Machine-learning estimates, not calculations

cubic YN(100) deposited on orthorhombic RuSb2(101); surrogate r²SCAN+rVV10; work per unit area to separate the interface into two free surfaces 1.27 J/m^2
tetragonal TaO2(100) deposited on rhombohedral KLaS2(0001); surrogate r²SCAN+rVV10 (remark: this method failed a lab check: work of separation); work per unit area to separate the interface into two free surfaces 0.39 J/m^2
cubic Rh(111) deposited on rhombohedral NaHoS2(0001); surrogate r²SCAN+rVV10 (remark: this method failed a lab check: work of separation); work per unit area to separate the interface into two free surfaces 0.54 J/m^2
Pbca HfO2(001) on P-31m CdAs2O6(10-10); surrogate r²SCAN+rVV10; work per unit area to separate the interface into two free surfaces 2.82 J/m^2
tetragonal NbAs(001) deposited on hexagonal Co(0001); surrogate r²SCAN+rVV10; work per unit area to separate the interface into two free surfaces 4.3 J/m^2
cubic Co2FeSi(110) deposited on cubic ScRh3(100); surrogate r²SCAN+rVV10; work per unit area to separate the interface into two free surfaces 5.01 J/m^2
hexagonal ZrTe(10-11) deposited on rhombohedral PtCoO2(01-12); surrogate r²SCAN+rVV10; work per unit area to separate the interface into two free surfaces 2.87 J/m^2
cubic NbC(100) deposited on hexagonal NbB2(10-11); surrogate r²SCAN+rVV10; work per unit area to separate the interface into two free surfaces 2.26 J/m^2
Pm-3m LaPd3(100) on P-3m1 Ta2C(01-11); surrogate r²SCAN+rVV10; work per unit area to separate the interface into two free surfaces 3.87 J/m^2
cubic CoGa(110) deposited on rhombohedral Ti2O3(01-12); surrogate r²SCAN+rVV10; work per unit area to separate the interface into two free surfaces 1.69 J/m^2
P-3m1 Pd3P2S8(0001) on R-3m RbHoO2(0001); surrogate r²SCAN+rVV10; work per unit area to separate the interface into two free surfaces 0.5 J/m^2
hexagonal Ti2GaC(0001) deposited on tetragonal MoSi2(001); surrogate r²SCAN+rVV10; work per unit area to separate the interface into two free surfaces 4.65 J/m^2
Fm-3m PaN(100) on I-42d CuBS2(101); surrogate r²SCAN+rVV10 (remark: this method failed a lab check: work of separation); work per unit area to separate the interface into two free surfaces 1.72 J/m^2
orthorhombic NiGe(001) deposited on tetragonal FePd(001); surrogate r²SCAN+rVV10; work per unit area to separate the interface into two free surfaces 3.45 J/m^2
cubic TiN(100) deposited on tetragonal CuBSe2(110); surrogate r²SCAN+rVV10 (remark: this method failed a lab check: work of separation); work per unit area to separate the interface into two free surfaces 0.64 J/m^2
monoclinic PbTi3O7(100) deposited on orthorhombic GdScO3(100); surrogate r²SCAN+rVV10; work per unit area to separate the interface into two free surfaces 1.66 J/m^2
hexagonal SrAgP(10-10) deposited on cubic GeTe(100); surrogate r²SCAN+rVV10; work per unit area to separate the interface into two free surfaces 0.74 J/m^2
P-62m Pd2Si(10-10) on R3m BaTiO3(11-20); surrogate r²SCAN+rVV10 (remark: this method failed a lab check: work of separation); work per unit area to separate the interface into two free surfaces 1.25 J/m^2
cubic Nb(110) deposited on tetragonal ScPO4(110); surrogate r²SCAN+rVV10 (remark: this method failed a lab check: work of separation); work per unit area to separate the interface into two free surfaces 1.44 J/m^2
cubic Li2Te(110) deposited on orthorhombic Ag3PS4(100); surrogate r²SCAN+rVV10; work per unit area to separate the interface into two free surfaces 0.69 J/m^2
CuPd(110) on Si-ended Ti3SiC2(0001) (312 MAX structure); surrogate r²SCAN+rVV10 (remark: this method has passed no lab check, and failed one on pairs that react); reversible work per unit area to separate the interface into two free surfaces 4.07 J/m^2
hexagonal Nb3Se4(10-10) deposited on HfO2(110) [Pca21]; surrogate r²SCAN+rVV10 (remark: this method failed a lab check: work of separation); work per unit area to separate the interface into two free surfaces 1.66 J/m^2
Pnma Cr3C(010) on F-43m GaAs(110); surrogate r²SCAN+rVV10 (remark: this method failed a lab check: work of separation); work per unit area to separate the interface into two free surfaces 3.17 J/m^2
cubic ScPdSb(110) deposited on rhombohedral KPrTe2(10-14); surrogate r²SCAN+rVV10; work per unit area to separate the interface into two free surfaces 0.83 J/m^2
cubic Ni3Si(111) deposited on orthorhombic RuP2(010); surrogate r²SCAN+rVV10 (remark: this method failed a lab check: work of separation); work per unit area to separate the interface into two free surfaces 3.25 J/m^2
P63/mcm Ta5N6(10-10) on Pm-3m TbMg(100); surrogate r²SCAN+rVV10; work per unit area to separate the interface into two free surfaces 4.38 J/m^2
cubic Nb(110) deposited on tetragonal CuAlS2(101); surrogate r²SCAN+rVV10 (remark: this method failed a lab check: work of separation); work per unit area to separate the interface into two free surfaces 2.26 J/m^2
I4/mcm W2B(001) on I4/m Hf5Te4(110); surrogate r²SCAN+rVV10; work per unit area to separate the interface into two free surfaces 2.41 J/m^2
I41/amd Mo2N(001) on Pnma Ir3Si4(100); surrogate r²SCAN+rVV10; work per unit area to separate the interface into two free surfaces 3 J/m^2
cubic Nb3Ge(111) deposited on hexagonal Si3N4(0001); surrogate r²SCAN+rVV10 (remark: this method failed a lab check: work of separation); work per unit area to separate the interface into two free surfaces 3.52 J/m^2
hexagonal Co(0001) deposited on hexagonal PtSb(10-11); surrogate r²SCAN+rVV10; work per unit area to separate the interface into two free surfaces 2.9 J/m^2
trigonal AgScSe2(10-10) deposited on rhombohedral NaErS2(0001); surrogate r²SCAN+rVV10; work per unit area to separate the interface into two free surfaces 0.47 J/m^2